These calculated values have been blurred a little, so none is exact

approximate r2SCAN run on WS2 (P63/mmc), Cl migration by the interstitial mechanism, bulk 2H, charge +1 finished: ΔEm for migration in the (0 0 1) plane = 0.03 eV